{"formula": "AlAuSe2(010) slab", "sg": "C2, no. 5", "case": "from the bulk band edges", "xc": "ML-HSE", "ionization potential (IP) [eV]": 6.2}
{"formula": "KTa0.25Nb0.75O3–KNbO3 heterointerface, (001) orientation, at the in-plane lattice constant of SrTiO3", "xc": "an ML model of a dielectric-dependent hybrid + SOC", "remark": "this method failed a lab check", "barrier height for electrons going from the first layer to the second layer [eV]": -0.1}
{"formula": "Be2ZnS3", "sg": "Cmc2_1, no. 36", "xc": "ML-r2SCAN, quasi-harmonic to first order", "r²SCAN orientation-averaged coefficient of linear thermal expansion at 300 K [×10⁻⁶ K⁻¹]": 7}
{"formula": "Co2ZrSi2", "sg": "I4/mmm, no. 139", "xc": "ML-r²SCAN", "room-temperature resistivity [μΩ·cm]": 12}
{"formula": "amorphous Ti0.9Hf0.1O2 on monolayer MoTe2", "xc": "ML-r2SCAN with hybrid band edges", "remark": "a learned potential made the glass; this method failed a lab check", "conduction-band offset ΔEc (insulator relative to the semiconductor) [eV]": -0.1}
{"formula": "Fm-3m NdS(100) on I-42m Cu2CdGeSe4(103)", "xc": "ML-r2SCAN+rVV10 with HSE06 band edges", "remark": "this method failed a lab check; 4f levels left out", "n-SBH [eV]": 0.1}
{"formula": "tetragonal AlInAs2(100) [zincblende (110)] on top of hexagonal InN(11-20)", "xc": "ML-r2SCAN+rVV10 with HSE06 band edges", "barrier height for holes going from the film to the substrate [eV]": 0.9}
{"formula": "RuPd5ZnSc4Ba6", "sg": "P-62m, no. 189", "xc": "ML-r²SCAN", "formation enthalpy [eV atom⁻¹]": -0.4}
{"formula": "glassy Ca0.65Ga0.35O1.175", "xc": "ML-r2SCAN+rVV10", "remark": "a learned potential made the glass", "Young modulus [GPa]": 77}
{"formula": "Sr2CaSnN", "sg": "P4/mmm", "xc": "ML-r2SCAN+rVV10", "bulk modulus K [GPa]": 51}
{"formula": "Cu5InGe3", "sg": "Pnma, no. 62", "xc": "ML-r²SCAN", "bulk modulus K [GPa]": 103}
{"formula": "EuZn2Te3", "sg": "P-3m1, no. 164", "xc": "ML-r2SCAN+rVV10", "formation enthalpy [eV atom⁻¹]": -0.9}